- (013) Th3CrNiGeRu surface in Pmmm, No. 47: an ML model of the study of adsorption in HSE06 (starting from r2SCAN's structures) adsorption energy of CO by HSE06 -2.36 eV
- a-Ca2Ta2O7/GaN gate stack: ML-r2SCAN with hybrid band edges (remark: a learned potential made the glass; this method failed a lab check) electron barrier 1.82 eV
- samarium niobate (SmNbO4) in C2/m, No. 12, (001) face, from the bulk band edges: ML-r2SCAN (remark: 4f levels left out) ionization energy 7.06 eV
- amorphous Ga22Te78: ML-r2SCAN+rVV10 (remark: a learned potential made the glass) formation energy -0.10 eV/atom
- BaCo2O2 in I41/amd, Co migration by the interstitial mechanism, charge: 1, path: the easiest: ML-r2SCAN on a learned potential's paths migration barrier 0.74 eV
- Pd9Au2Sb in P4/mmm: ML-r2SCAN plasma frequency 3.76 eV
- amorphous 54.9SnO2·22In2O3·23.2ZnO: ML-r2SCAN with HSE06's shift (remark: a learned potential made the glass; this method failed a lab check) predicted Tauc gap 2.10 eV
- SiS2 in I-42d, Cr on Si's site: an ML model of the study of a defect (r2SCAN, against HSE06's band edges, with one trapped carrier's self-interaction removed) (remark: further charges may be stable) defect's formation energy in mid-gap, under the growth that favours it 1.26 eV
- amorphous 87.6SiO2-7.9Al2O3-4.5P2O5 (mol%): ML-r2SCAN (remark: a learned potential made the glass) static dielectric constant 4.07
- CsYZnTe2Se in Cmcm: ML-r2SCAN+rVV10 (remark: without LO-TO splitting) top optical phonon 215 cm-1
- In3AlS6 in R3: ML-HSE06+D3 energy of formation -0.81 eV/atom
- MgB2 (0001) (P6/mmm) deposited on Zr5Al3C (0001) (P63/mcm): ML-r2SCAN+rVV10 (remark: this method failed a lab check) work of separation 5.48 J/m²
- amorphous 65.5ZrO2-21.2Nb2O5-13.3SiO2 (mol%): ML-r2SCAN with HSE06's shift (remark: a learned potential made the glass; this method failed a lab check) predicted Tauc gap 4.43 eV
- NiTe2/monolayer BiOBr: ML-r2SCAN+rVV10 unrelaxed work of separation 0.24 J/m²
- amorphous Hf44Si41Co12Ta3 oxide: ML-r2SCAN (remark: a learned potential made the glass) static dielectric constant 10.3
- junction between AlAs1−xPx (x = 0.375) and Si1−xGex (x = 0.875), (001) orientation, at the in-plane lattice constant of GaAs: ML-HSE06+SOC (remark: this method failed a lab check) electron barrier from the first layer into the second 0.21 eV
- LiZn2GaO4 in P1, Zn on Li's site: ML-r2SCAN with HSE06 band edges (remark: further charges may be stable) transition level above valence band (+1/0) 3.51 eV
- (02-21) LiV3Cu2O9 surface in R3c, No. 161: ML-r2SCAN ionization energy 5.74 eV
- Li2SbF5 in Cm, No. 8: ML-r2SCAN electronic permittivity by r2SCAN 2.30
- LiMg5Pd4 in P-1, No. 2: ML-r2SCAN shear modulus 30.9 GPa
- Ru-doped Pd at 550 K: ML-r2SCAN free energy of segregation to grain boundaries -0.17 eV
- KBiP2S6 in Pnma, No. 62: ML-r2SCAN (remark: without LO-TO splitting) top optical phonon 638 cm-1
- a-ZrO2 covered by Ti3In: ML-r2SCAN (remark: a learned potential made the glass; this method failed a lab check) effective work function 3.77 eV
- MgSb2O6 (100) (P42/mnm)/Ca2PI (10-11) (R-3m) heterojunction: ML-r2SCAN+rVV10 with HSE06 band edges valence offset (film less substrate) -3.04 eV